Machine-learning estimates, not calculations

compound  system  theory  binding energy of the complex (> 0 is attractive) for neutral defects [eV]
m-HfO₂  (Se(O)–V(O)) defect complex  surrogate DFT-HSE06  0.66